Please note that all values here are machine-learned estimates of the indicated method's results, not actual calculations or measurements. Some random noise has been added.

The short answer is that the ML-estimated HSE06 hybrid DFT binding energy (positive if they attract) (between neutral defects) for the Sr_Si–Ptᵢ complex in zinc-blende Si₀.₅Ge₀.₅ (F4̄3m, ordered alloy structure) is about 2.6 eV.
Note on a Mo–Mn defect pair (Mo$_{i}$–Mn$_{i}$) in AlAs (aluminum arsenide): binding energy (positive if they attract) (between neutral defects) with ML-estimated HSE06 hybrid DFT is 1.5 eV.
For Br$_{\mathrm{O}}$-P$_{\mathrm{O}}$ in alpha-alumina (R$\bar{3}$c), the pair binding energy for neutral defects (energy released on pairing) at the ML-estimated HSE06 hybrid DFT level of theory is 4.82 eV.
The binding energy (positive if they attract) (between neutral defects) that ML-estimated HSE06 hybrid DFT assigns to Na on Si's site next to interstitial Pt in diamond cubic Si (Fd-3m) is 3.1 eV.
For a complex of a sulfur monovacancy and a tantalum interstitial defect in cubic ZnS, the binding energy (positive if they attract) (between neutral defects) at the ML-estimated HSE06 hybrid DFT level of theory is about 3.4 eV.
At the ML-estimated r2SCAN meta-GGA level, the impurity-modified work of separation for a layer of CuAu (101) on a substrate of Ru-terminated RuSi (111) with B at 1/4 monolayer coverage sandwiched between them (remark: not checked against measurements) is about 2.3 J/m².
Question: For Pd on Ge's site next to Zn on Si's site in zinc-blende SiGe (F-43m, an ordered alloy), what is the binding energy of the complex for neutral pair from neutral constituents (energy cost of separating the pair) in ML-estimated HSE06 hybrid DFT? Answer: about 0.77 eV.
Our ML-estimated HSE06 hybrid DFT estimate of the E_bind (isolated defects minus complex) for neutral defects for the Cu interstitial next to substitutional Li in Ge is 1.8 eV.
Note that the ML-estimated HSE06 hybrid DFT E_bind (neutral defects, positive = bound) for C_O-B_i in sinoite (disilicon dinitride oxide) is about 6.2 eV.
We report the ML-estimated HSE06 hybrid DFT total binding energy (energy released on assembling the neutral cluster from isolated neutral defects) for the dopant-decorated vacancy Te2MgV in diamond-cubic Ge as 6.6 eV.
Modelling the Al interstitial at the interface between Mo<sub>3</sub>Ge and Si (110) (remark: an idealized interface) with ML-estimated r2SCAN meta-GGA, one finds that the dopant segregation energy (positive if the dopant prefers the semiconductor interior to every interface site) is -2.1 eV.
At the ML-estimated r2SCAN meta-GGA level, the relaxed film-substrate work of separation for CuAu (101) deposited over 1.2e15 atoms/cm² of C on WO<sub>2</sub> (100) (remark: not checked against measurements) is 0.8 J/m².
Checked the ML-estimated r2SCAN meta-GGA segregation energy (dopant energy at the best interface site minus that inside the semiconductor) for P occupying one Si site located at the Si (110)/YGe boundary (remark: an idealized interface) and got about -1.53 eV.
